Sn₂CuCoHf₂ (No. 150), Cu vacancy (Va_Cu) diffusion, ion charge: 2, path: the easiest; ML-r2SCAN on a learned potential's paths; E_m: 1.85 eV
Ba2InAlO5 (P63/mmc), O migration by the vacancy mechanism, charge: -2, path: the easiest; ML-HSE06 on a learned potential's paths; E_m: 0.51 eV